Q: What does an ML model of the study of a defect (r2SCAN+rVV10, against HSE06's band edges, with one trapped carrier's self-interaction removed) give for an I-on-Te substitution in ordered Cd$_{0.8}$Zn$_{0.2}$Te (R3m) (remark: further charges may be stable)?
A: The defect's formation energy in mid-gap, under the growth that favours it is 0.21 eV.